At the ML-r2SCAN+U level, GaLaO3 in No. 11 shows a phonon free energy Fph(100 K) of 57.9 meV per atom.

At the ML-r2SCAN+U level, MgCaF4 in No. 2 shows a phonon free energy Fph(100 K) of 52.5 meV per atom.

According to ML-r2SCAN meta-GGA, Ag2InBSe4 in I-4 has a phonon free energy Fph(100 K) of 24.6 meV per atom.

At the ML-r2SCAN+rVV10 level, Cu4Cr10Te8S7 in No. 164 shows a phonon free energy Fph(100 K) of 28.8 meV per atom.

According to ML-r2SCAN+rVV10, Tc2CaO8 in No. 164 has a phonon free energy Fph(100 K) of 69.5 meV per atom.

According to ML-r2SCAN+rVV10, HgBrO2 in No. 14 has a phonon free energy Fph(100 K) of 39.5 meV per atom.

According to ML-r2SCAN meta-GGA, Li2RbBS3 in No. 62 has a phonon free energy Fph(100 K) of 49.6 meV per atom.

According to ML-r2SCAN meta-GGA, Pb3Sn3Tb2 in No. 2 has a phonon free energy Fph(100 K) of 2.9 meV per atom.

According to ML-r2SCAN meta-GGA, SnCa2SrTe4 in No. 10 has a phonon free energy Fph(100 K) of 10.6 meV per atom.

According to ML-r2SCAN+rVV10, TlOBr in No. 129 has a phonon free energy Fph(100 K) of 28.4 meV per atom.

According to ML-r2SCAN+U, Nd2O3 in R-3c has a phonon free energy Fph(100 K) of 47.6 meV per atom.

According to ML-r2SCAN+rVV10, HgZn2Be7Te10 in No. 160 has a phonon free energy Fph(100 K) of 36.2 meV per atom.

At the ML-r2SCAN meta-GGA level, MgSrAsF in No. 129 shows a phonon free energy Fph(100 K) of 31.5 meV per atom.

According to ML-r2SCAN meta-GGA, Al8Ti4Mg in No. 139 has a phonon free energy Fph(100 K) of 45.2 meV per atom.

According to ML-r2SCAN+U, CoZn2Ca2SiO12 in No. 8 has a phonon free energy Fph(100 K) of 72.1 meV per atom.

At the ML-r2SCAN+U level, La2Cr2O7 in C2/m shows a phonon free energy Fph(100 K) of 60.4 meV per atom.

According to ML-r2SCAN meta-GGA, Zn2KO2I in No. 180 has a phonon free energy Fph(100 K) of 37.2 meV per atom.

According to ML-r2SCAN meta-GGA, Na3Nb3O12B2 in No. 136 has a phonon free energy Fph(100 K) of 76.8 meV per atom.

According to ML-r2SCAN meta-GGA, Si3As4 in No. 215 has a phonon free energy Fph(100 K) of 40.3 meV per atom.

According to ML-r2SCAN+rVV10, Ag4Ga4TeS7 in No. 10 has a phonon free energy Fph(100 K) of 26.8 meV per atom.

At the ML-r2SCAN meta-GGA level, Ag3YS3 in No. 148 shows a phonon free energy Fph(100 K) of 16.7 meV per atom.

According to ML-r2SCAN meta-GGA, KAsF6 in No. 166 has a phonon free energy Fph(100 K) of 54.3 meV per atom.

At the ML-r2SCAN meta-GGA level, BiPbAg2F8 in No. 2 shows a phonon free energy Fph(100 K) of 27.3 meV per atom.

At the ML-r2SCAN+rVV10 level, Be2Mg2P3 in C2/m shows a phonon free energy Fph(100 K) of 56.4 meV per atom.